Surrogate-model predictions

ML-HSE06 predicts that a nearest-neighbor pair of a carbon atom at an interstitial site and phosphorus replacing a hafnium atom in polar orthorhombic HfO2 (remark: shallow levels aren't counted) has a location of ε(+3/+1) above the valence band edge of 3.14 eV.

ML-estimated HSE predicts that a complex of Sn on the Ge site and the vanadium interstitial in argutite (germanium oxide) (remark: shallow levels aren't counted) has a (+/0) donor level above the valence band of 3.44 eV.

ML-HSE06 predicts that a B-for-Al substitution complexed with vanadium at an interstitial site in corundum (Al2O3) (remark: shallow levels aren't counted) has a (-2/-3) charge transition level above the VBM of 7.84 eV.

ML-HSE06 predicts that Sb substituting for Si directly beside Be on the C sublattice in 4H-SiC (remark: shallow levels aren't counted) has a +1/0 charge-state transition energy above the VBM of 0.56 eV.

ML-predicted HSE06 gives the nearest-neighbour configuration of Mg at a site normally held by Al and Ta substituting for Al in wurtzite AlN (remark: shallow levels aren't counted) an energy of the +1/0 transition above the valence band top of 4.05 eV.

surrogate HSE06 gives a complex of tungsten in place of one zirconium atom and a Be_i interstitial in monoclinic ZrO2 (remark: shallow levels aren't counted) a +3/+2 charge-state transition energy above the VBM of 3.03 eV.